Ge1 S3 Si1 (P2₁/c) was studied in ML-rev-vdW-DF2, where its estimated energy gap equals 1.95 eV.
Within ML-r2SCAN with HSE06 band edges, the Li_Zn defect in ordered ZnSnSb₀.₅P₁.₅ (P222₁) (under the most favorable growth conditions for the defect) (remark: further charges may be stable) is found to have an energy of defect formation with the Fermi level at the gap centre of 0.43 eV.
the Co4 Ge1 Sb3(110) surface (Im-3m) was studied in an ML model of the study of adsorption in HSE06 (starting from r2SCAN's structures), where its E_ads(S) from HSE06 equals -1.03 eV.
B1 Bi3 Co2 Te12 (I-42d) was studied in ML-r2SCAN+rVV10 (remark: without LO-TO splitting), where its highest Γ-point phonon frequency equals 536 cm^-1.
F2 Mg1 (Fd-3m) was studied in ML-r2SCAN, where its ε_elec from r2SCAN equals 1.86.
Within ML-HSE06, amorphous Ge–Se–S (29 at.% Ge, 12 at.% Se and 59 at.% S) (remark: a learned potential made the glass) is found to have an estimated E_gap (excl. tail states) of 2.95 eV.
Ag1 Ca2 N1 (P2₁/m) was studied in ML-PBEsol, where its modulus of rigidity equals 28.5 GPa.
Tl solute in Ir at 800 K was studied in ML-r2SCAN, where its intergranular segregation free energy equals -1.11 eV.
the Ag2 S4 Sn1 Zn1(001) surface (I-42m) was studied in ML-r2SCAN, where its valence band maximum below the vacuum level equals 5.26 eV.
Within ML-r2SCAN+rVV10, Ru(0001) on La₂SiO₅(−101) (X1 oxyorthosilicate structure) (remark: this method failed a lab check) is found to have a work of separation (WoS) of 1.25 J m-2.
Within ML-r2SCAN, ordered BeSiSb₁.₅P₀.₅ (C2) (remark: without LO-TO splitting) is found to have a highest Γ-point phonon frequency of 546 cm^-1.
Within ML-r2SCAN with HSE06 band edges, the Mgᵢ defect in Ca2 Cu1 S5 U1 (Cmc2₁) (under the most favorable growth conditions for the defect) (remark: further charges may be stable) is found to have an energy of defect formation with the Fermi level at the gap centre of 1.37 eV.
Cr7 N9 Y2 (R-3) was studied in ML-r2SCAN, quasi-harmonic to first order, where its average linear CTE at 300 K (r2SCAN) equals 6.3 ppm/°C.
AlInCo4P2 (P4/mmm) was studied in an ML model of the bands' velocities (r2SCAN, with PBEsol's spin-orbit correction), where its r2SCAN plasma frequency equals 3.71 eV.
the Mg1 Sn5(130) surface (C2/m) was studied in ML-r2SCAN, where its work function equals 4.05 eV.
Within ML-r2SCAN, As1 Dy1 O2 Sn1 (P6₃cm) is found to have an electron effective mass m* of 0.29 mₑ.
I-42d CuInTe2(110) on P63/mmc MoS2(0001), fit 2 was studied in ML-r2SCAN+rVV10 with HSE06 band edges, where its valence band discontinuity ΔE_v (positive if higher in CuInTe₂) equals 0.65 eV.
Within ML-r2SCAN+rVV10, Fe1 Nb3 Se8 (P-3m1) is found to have an estimated energy gap of 0.00 eV.
Al1 Sb2 (Pa-3) was studied in ML-r2SCAN, where its bare plasma frequency ω_pl equals 3.89 eV.
Within ML-r2SCAN with HSE06 band edges, YZn on Ge(001) (remark: this method failed a lab check) is found to have an E_c − E_F at the interface of 0.27 eV.
Hg10SeS8O (Pna21) was studied in ML-r2SCAN+rVV10, where its effective mass of holes equals 1.22 mₑ.
Within ML-r2SCAN+rVV10, amorphous SiZrBON (22.9 at.% Si, 9.3 at.% Zr, 3.6 at.% B, 52.6 at.% O and 11.5 at.% N) (remark: a learned potential made the glass) is found to have a formation energy per atom of -2.69 eV atom⁻¹.
La5Hf12Sc5Al12 (Pm) was studied in ML-r2SCAN, where its E_form equals -0.30 eV atom⁻¹.
Hf₅Sn₃ deposited on ZnTe(110) was studied in ML-r2SCAN, where its interfacial energy equals 0.50 J m-2.